Estimates from a network trained on simulations for real and hypothetical materials (not simulated directly)

Ba₂Ga₂O₅ in Pnma, #62 / ML-r²SCAN (remark: without LO-TO splitting) / top zone-centre optical mode 750 cm-1
Cs₂W₃O₉(TeO₃) in P6₃, #173 / ML-r²SCAN (remark: without LO-TO splitting) / top zone-centre optical mode 987 cm-1
MnMg(SO₃)₂ in C2/m, #12 / ML-r²SCAN (remark: without LO-TO splitting) / top zone-centre optical mode 1088 cm-1
ZnYAsS in R3m / ML-r²SCAN (remark: without LO-TO splitting) / top zone-centre optical mode 294 cm-1
rubidium cobalt fluoride (RbCoF₃) in Cmcm, #63 / ML-r²SCAN+U (remark: without LO-TO splitting) / top zone-centre optical mode 467 cm-1
In₁₆TeSeS₁₄ in P3m1, #156 / ML-r²SCAN+rVV10 (remark: without LO-TO splitting) / top zone-centre optical mode 317 cm-1
potassium titanyl arsenate (KTiO(AsO₄)) in P2₁/c, #14 / ML-r²SCAN (remark: without LO-TO splitting) / top zone-centre optical mode 959 cm-1
NiTi₂P₃ in Cmcm, #63 / ML-r²SCAN+rVV10 (remark: without LO-TO splitting) / top zone-centre optical mode 430 cm-1
Li₄Ti₁₁O₂₄ in P1, #1 / ML-HSE (remark: without LO-TO splitting) / top zone-centre optical mode 939 cm-1
Sr₂ZnSbO₆ in I4/m, #87 / ML-r²SCAN (remark: without LO-TO splitting) / top zone-centre optical mode 697 cm-1
MnRhF6 in R-3 / ML-r²SCAN (remark: without LO-TO splitting) / top zone-centre optical mode 553 cm-1
Yb4WS6 in R-3c / ML-r²SCAN (remark: without LO-TO splitting) / top zone-centre optical mode 336 cm-1